Machine-learning estimates, not calculations

* film of HoMg(100) [Pm$\bar{3}$m] on NbAs$_{2}$(20$\bar{1}$) [C2/m]: ML-r2SCAN+rVV10 work of interfacial separation 3.1 J/m²
* film of MgH$_{2}$(110) [P4$_{2}$/mnm] on GaSb(110) [F$\bar{4}$3m]: ML-r2SCAN+rVV10 work of interfacial separation 0.8 J/m²
* P-62m Pt2Ge(11-21) on P-3m1 Ho2O2Se(01-11): ML-r2SCAN+rVV10 (remark: this method failed a lab check: work of separation) work of interfacial separation 1.3 J/m²
* P21/m HfS3(001) on P63/mmc AgCoO2(0001): ML-r2SCAN+rVV10 work of interfacial separation 1 J/m²
* film of Mo$_{2}$C(101) [Pbcn] on Nb$_{3}$Pt(111) [Pm$\bar{3}$n]: ML-r2SCAN+rVV10 work of interfacial separation 5.2 J/m²
* film of Si(111) [Fd$\bar{3}$m] on BeTe(100) [F$\bar{4}$3m]: ML-r2SCAN+rVV10 work of interfacial separation 1.3 J/m²
* film of ZrS$_{2}$(0001) [P$\bar{3}$m1] on Cd$_{2}$GeAs$_{4}$(100) [Pnma]: ML-r2SCAN+rVV10 work of interfacial separation 0.4 J/m²
* Sr(001)/A-type sesquioxide-structured La$_{2}$O$_{3}$(0001) interface: ML-r2SCAN+rVV10 (remark: this method failed a lab check: a work of adhesion's change between two substrates) work of separation (WoS) 0.7 J/m²
* film of Ca(111) [Fm$\bar{3}$m] on Ru(10$\bar{1}$0) [P6$_{3}$/mmc]: ML-r2SCAN+rVV10 work of interfacial separation 2.9 J/m²
* Pm-3m Ti3AlN(100) on P213 CoSi(100): ML-r2SCAN+rVV10 work of interfacial separation 3.3 J/m²
* Imm2 Cu2SnTe3(010) on I41/amd Sn(100): ML-r2SCAN+rVV10 work of interfacial separation 0.6 J/m²
* film of MgPd(110) [Pm$\bar{3}$m] on SiO$_{2}$(10$\bar{1}$1) [P3$_{2}$21]: ML-r2SCAN+rVV10 (remark: this method failed a lab check: work of separation) work of interfacial separation 2.4 J/m²